Surrogate-model predictions

With surrogate HSE06, we obtain for a vacancy–vacancy defect pair (V_N–V_N) in β-Si₃N₄ [P6₃/m] a binding energy (positive if they attract) (v_N(0) + v_N(0) → v_N–v_N(0)) of 1.67 eV.